A fitted model's guesses (not simulated directly):

| crystal | symmetry | case | functional | remark | result |
|---|---|---|---|---|---|
| TiCoCu | Cmcm | - | ML-r2SCAN | - | bare plasma frequency ω_pl 3.62 eV |
| Pnma SnSe(100)/P21/c La2Si2O7(001) interface | - | - | ML-r2SCAN+rVV10 with HSE06 band edges | - | valence-band offset (SnSe minus La2Si2O7) 3.33 eV |
| hexagonal AlTi6As4 | P63/mmc | (10-11) face | ML-r2SCAN | - | surface energy σ 1.50 J/m2 |
| HfO2 with a crystalline Ca3AlC4 metal gate, with 7 O/nm² at the interface | - | - | ML-r2SCAN | a learned potential made the glass; this method failed a lab check | eWF 3.55 eV |
| tetragonal UMn2FeC4 | P-4 | (100) face | ML-RPBE | - | Cl adsorption energy (RPBE) -1.70 eV |
| amorphous Ti73Ge15Te12 | - | - | ML-r2SCAN | a learned potential made the glass | DC dielectric constant 17.7 |
| orthorhombic NaLaGa4S8 | Fddd | La hopping between interstitial positions, ion charge: 1, path: the easiest | ML-HSE06 on a learned potential's paths | - | migration barrier 1.63 eV |
| Ca0.5Pb0.5Zr0.5Hf0.5O3/CaSnO3, strained to BaSnO3 (001) | - | - | an ML model of a dielectric-dependent hybrid+SOC | this method failed a lab check | valence-band offset (Ca0.5Pb0.5Zr0.5Hf0.5O3 minus CaSnO3) 1.52 eV |